Surrogate-model predictions

At the estimated r2SCAN+rVV10 level, P4/mmm PdHg(101) on Fm-3m BaF2(110) (remark: this method failed a lab check: work of separation) shows a work of separation of 0.3 J/m².
At the estimated r2SCAN+rVV10 level, a tetragonal CuInS2(110)/tetragonal Ga2AsP(100) [zincblende (110)] stack shows a work of separation of 1.6 J/m².
At the estimated r2SCAN+rVV10 level, a hexagonal ZrB2(10-11)/cubic YNiSb(110) stack (remark: this method failed a lab check: work of separation) shows a work of separation of 2.5 J/m².
According to estimated r2SCAN+rVV10, a cubic MgAg(111)/cubic ScB12(111) stack has a work of separation of 2.8 J/m².
According to estimated r2SCAN+rVV10, a hexagonal NiAs(10-11)/cubic HfO2(111) stack (remark: this method failed a lab check: work of separation) has a work of separation of 0.9 J/m².
At the estimated r2SCAN+rVV10 level, Fm-3m Co(110) on Fm-3m Ca(110) shows a work of separation of 2.7 J/m².
According to estimated r2SCAN+rVV10, Ga(010) on MoO2(−101) (tugarinovite structure) (remark: this method has passed no lab check, and failed one on pairs that react) has a work of separation of 1.2 J/m².
At the estimated r2SCAN+rVV10 level, Fd-3m ZrW2(110) on I4/mmm Y2BiO2(001) shows a work of separation of 3 J/m².
At the estimated r2SCAN+rVV10 level, a cubic TmTl(110)/cubic HfB12(110) stack shows a work of separation of 3.4 J/m².
According to estimated r2SCAN+rVV10, a cubic Co2MnAl(110)/rhombohedral CaSnO3(10-14) stack (remark: this method failed a lab check: work of separation) has a work of separation of 2.1 J/m².
According to estimated r2SCAN+rVV10, Cu3Au(111) on a TiSi2(010) (C54 type) substrate (remark: this method has passed no lab check, and failed one on pairs that react) has a work of separation of 3 J/m².
At the estimated r2SCAN+rVV10 level, a cubic Mo3Si(111)/trigonal TiS2(0001) stack (remark: this method failed a lab check: work of separation) shows a work of separation of 2.5 J/m².
At the estimated r2SCAN+rVV10 level, an orthorhombic Cu3Ge(001)/cubic TmMg(100) stack shows a work of separation of 2.9 J/m².